At the ML-r2SCAN+rVV10 level, Hf$_{0.54}$Zr$_{0.23}$Nb$_{0.23}$O$_{2.12}$ glass (remark: a learned potential made the glass) shows a Young's modulus of 130 GPa.
At the ML-r2SCAN+rVV10 level, Ta$_{0.81}$Ti$_{0.19}$O$_{2.41}$ glass (remark: a learned potential made the glass) shows a Young's modulus of 95 GPa.
At the ML-r2SCAN+rVV10 level, Zn$_{0.68}$In$_{0.25}$Si$_{0.07}$O$_{1.2}$ glass (remark: a learned potential made the glass) shows a Young's modulus of 95 GPa.
At the ML-r2SCAN+rVV10 level, Nb$_{0.72}$La$_{0.16}$Ga$_{0.12}$O$_{2.22}$ glass (remark: a learned potential made the glass) shows a Young's modulus of 72 GPa.
At the ML-r²SCAN level, non-crystalline Zr$_{0.69}$B$_{0.19}$Si$_{0.12}$ (remark: a learned potential made the glass; the modulus is about 15% above a fully relaxed glass's) shows a Young's modulus of 110 GPa.
At the ML-r2SCAN+rVV10 level, silicon magnesium boron oxynitride glass (Mg/(Si+Mg+B) = 0.27, B/(Si+Mg+B) = 0.14, N/(N+O) = 0.29) (remark: a learned potential made the glass) shows a Young's modulus of 111 GPa.
According to ML-r2SCAN+rVV10, hafnium lutetium silicon oxynitride glass (Lu/(Hf+Lu+Si) = 0.3, Si/(Hf+Lu+Si) = 0.04, N/(N+O) = 0.5) (remark: a learned potential made the glass) has a Young's modulus of 149 GPa.
At the ML-r2SCAN+rVV10 level, tungsten titanium oxynitride glass (Ti/(W+Ti) = 0.16, N/(N+O) = 0.75) (remark: a learned potential made the glass) shows a Young's modulus of 136 GPa.